Machine-learning estimates, not calculations

Crystal & Symmetry & System & Theory & Migration barrier [eV] \\
\hline
aluminium oxide & R-3c & interstitial Ta diffusion, corundum, triply positive & ML-predicted DFT-r2SCAN & 3.43 \\
hafnium dioxide & Pca2$_{1}$ & interstitial N diffusion, polar orthorhombic, singly negative & estimated DFT-r2SCAN & 0.93 \\
SiC & P63mc & S migration by the vacancy mechanism, 4H, on C's site, paired with a vacancy of C, charge -1 & ML-predicted DFT-HSE06 & 3.54 \\
ZnSe & F-43m & Fe migration by the interstitial mechanism, zinc-blende, charge +1 & estimated DFT-r2SCAN & 0.46 \\
ZrO2 & P21/c & Co migration by the interstitial mechanism, monoclinic, charge +2 & ML-predicted DFT-HSE06 & 3.15 \\
titanium disilicide & Fddd & vacancy-assisted diffusion of substitutional Sr on Ti sites, C54 & ML-predicted DFT-r2SCAN & 3.59 \\
boron arsenide & F-43m & interstitial C diffusion, zinc-blende, singly negative & ML-DFT-HSE06 & 1.25 \\
yttrium(III) oxide & Ia-3 & interstitial N diffusion, bixbyite, singly positive & ML-DFT-r2SCAN & 1.56 \\
titania & P4$_{2}$/mnm & interstitial Ta diffusion, rutile, triply positive & surrogate DFT-r2SCAN & 1.74 \\
aluminum arsenide & F-43m & vacancy-assisted diffusion of substitutional Br on As sites, zinc-blende, singly negative & ML-predicted DFT-HSE06 & 2.77 \\
metallic rhodium & Fm-3m & vacancy-assisted diffusion of substitutional Te on Rh sites, fcc & estimated DFT-r2SCAN & 1.83 \\
titanium monocarbide & Fm-3m & vacancy-assisted diffusion of substitutional Ag on C sites, rock-salt & ML-estimated DFT-r2SCAN & 4.79 \\
germanium oxide & P3$_{1}$21 & interstitial N diffusion, α-quartz, singly positive & ML-estimated DFT-r2SCAN & 1.36 \\
boron nitride & F-43m & interstitial Ge diffusion, zinc-blende, doubly positive & ML-predicted DFT-r2SCAN & 2.58 \\
carbon & Fd-3m & interstitial B diffusion, diamond-cubic, triply positive & ML-estimated DFT-HSE06 & 1.24 \\
IGZO & P2/m & interstitial vanadium diffusion, ordered crystalline, triply positive & surrogate DFT-HSE06 & 1.19 \\
zirconium orthosilicate & I4$_{1}$/amd & interstitial Re diffusion, zircon-type, doubly positive & ML-estimated DFT-HSE06 & 1.31 \\
tungsten diselenide & P6$_{3}$/mmc & interstitial Ni diffusion, bulk 2H, singly positive & ML-DFT-HSE06 & 0.85 \\
calcium fluoride & Fm-3m & interstitial Hf diffusion, fluorite-type, doubly positive & ML-DFT-r2SCAN & 2.07 \\
aluminum nitride & P6$_{3}$mc & interstitial Se diffusion, wurtzite, net charge 0 & ML-DFT-HSE06 & 1.46 \\
silicon nitride & P6$_{3}$/m & interstitial vanadium diffusion, β-phase, singly positive & ML-DFT-r2SCAN & 0.58 \\
gallium(III) arsenide & F-43m & interstitial Cr diffusion, zinc-blende, doubly positive & ML-predicted DFT-r2SCAN & 0.73 \\
strontium titanium oxide & I4/mcm & interstitial Zn diffusion, tetragonal, net charge 0 & ML-DFT-HSE06 & 1.18 \\